TlHg$_{3}$F$_{7}$ [C2/m] by ML-r2SCAN meta-GGA -> bulk modulus 50.1 GPa